Properties predicted by machine learning for real and hypothetical materials (not first-principles results):

When Ca₃Ti₆Ni₉O₂₀ (space group P4/mmm) is calculated with ML-r²SCAN, the negative of the ratio of the real to the imaginary part of the permittivity at 633 nm is 0.00.
When La₄Y₈Ga₉Pt₃ (space group P4/mmm) is calculated with ML-r²SCAN, the negative of the ratio of the real to the imaginary part of the permittivity at 633 nm is 0.10.
When Sr₁₁Zn₃₁Ru₆Au₆ (space group Cm) is calculated with ML-r²SCAN, the negative of the ratio of the real to the imaginary part of the permittivity at 633 nm is 0.26.
When AgCu4ZnMn2 (space group R-3m) is calculated with ML-r²SCAN, the negative of the ratio of the real to the imaginary part of the permittivity at 633 nm is 1.27.
We ran ML-r²SCAN on YbRh₄P₂ (space group P4₂/mnm) and found that its negative of the ratio of the real to the imaginary part of the permittivity at 633 nm is 0.18.
When Mg₃Bi₂ (space group R-3c) is calculated with ML-r2SCAN+rVV10, the negative of the ratio of the real to the imaginary part of the permittivity at 633 nm is 0.04.
We ran ML-r²SCAN on LaYMg₈Ir₂ (space group Pmma) and found that its negative of the ratio of the real to the imaginary part of the permittivity at 633 nm is 0.57.
When Ba₂SrTi (space group P4/mmm) is calculated with ML-r²SCAN, the negative of the ratio of the real to the imaginary part of the permittivity at 633 nm is 0.57.
When Mg₃ZnIn (space group Pm-3m) is calculated with ML-r²SCAN, the negative of the ratio of the real to the imaginary part of the permittivity at 633 nm is 1.86.
We ran ML-r²SCAN on Ba₂AuPt₃Sb₄ (space group P-4m2) and found that its negative of the ratio of the real to the imaginary part of the permittivity at 633 nm is 0.11.
We ran ML-r²SCAN on Sr₃Co₁₁B₄ (space group P-62m) and found that its negative of the ratio of the real to the imaginary part of the permittivity at 633 nm is 0.17.
When Ti₈CoCu₃ (space group P4/mmm) is calculated with ML-r²SCAN, the negative of the ratio of the real to the imaginary part of the permittivity at 633 nm is 0.05.
When Y6In5Ge (space group Cmmm) is calculated with ML-r²SCAN, the negative of the ratio of the real to the imaginary part of the permittivity at 633 nm is 0.14.
We ran ML-r²SCAN on Ga₃In₇ (space group C2/m) and found that its negative of the ratio of the real to the imaginary part of the permittivity at 633 nm is 2.18.
We ran ML-r²SCAN on Ti₅Se₈ (space group P6/mmm) and found that its negative of the ratio of the real to the imaginary part of the permittivity at 633 nm is 0.00.
When GaTe₂Se (space group P2₁/m) is calculated with ML-r2SCAN+rVV10, the negative of the ratio of the real to the imaginary part of the permittivity at 633 nm is 0.32.
We ran ML-r²SCAN on Co₈Ga₂Mg₃ (space group C2/m) and found that its negative of the ratio of the real to the imaginary part of the permittivity at 633 nm is 0.38.
We ran ML-r2SCAN+rVV10 on Th₂AsTe₂ (space group P-3m1) and found that its negative of the ratio of the real to the imaginary part of the permittivity at 633 nm is 0.03.
We ran ML-r2SCAN+D4 on MnS₅ (space group Cmcm) and found that its negative of the ratio of the real to the imaginary part of the permittivity at 633 nm is 0.03.
We ran ML-r²SCAN on Nb₁₂CoRe₃ (space group Pmmm) and found that its negative of the ratio of the real to the imaginary part of the permittivity at 633 nm is 0.16.
When SrPt₄Ga₄ (space group P-4m2) is calculated with ML-r²SCAN, the negative of the ratio of the real to the imaginary part of the permittivity at 633 nm is 0.56.
We ran ML-r²SCAN on ScNi₃Al₉ (space group R32) and found that its negative of the ratio of the real to the imaginary part of the permittivity at 633 nm is 0.00.
When LaTa4Al (space group Cmmm) is calculated with ML-r²SCAN, the negative of the ratio of the real to the imaginary part of the permittivity at 633 nm is 0.16.
When YTi2Ir9 (space group P4/mmm) is calculated with ML-r²SCAN, the negative of the ratio of the real to the imaginary part of the permittivity at 633 nm is 0.00.
We ran ML-r²SCAN on Rh₂₀Ga₃B₆ (space group Fm-3m) and found that its negative of the ratio of the real to the imaginary part of the permittivity at 633 nm is 0.33.
We ran ML-r²SCAN on CaIn₇ (space group Fm-3m) and found that its negative of the ratio of the real to the imaginary part of the permittivity at 633 nm is 2.43.
We ran ML-r²SCAN on LaCaGa (space group C2/m) and found that its negative of the ratio of the real to the imaginary part of the permittivity at 633 nm is 0.18.
When La₂Ni₃Zn (space group P6₃/mmc) is calculated with ML-r²SCAN, the negative of the ratio of the real to the imaginary part of the permittivity at 633 nm is 0.11.
We ran ML-r²SCAN on CaAu₈Bi₃ (space group R3m) and found that its negative of the ratio of the real to the imaginary part of the permittivity at 633 nm is 0.09.
When SrPd₂Ti₉ (space group P6/mmm) is calculated with ML-r²SCAN, the negative of the ratio of the real to the imaginary part of the permittivity at 633 nm is 0.14.
We ran ML-r²SCAN on Y₄PSe₃ (space group Cmmm) and found that its negative of the ratio of the real to the imaginary part of the permittivity at 633 nm is 0.96.
When Sc₄Mg₃ (space group Pnma) is calculated with ML-r²SCAN, the negative of the ratio of the real to the imaginary part of the permittivity at 633 nm is 0.39.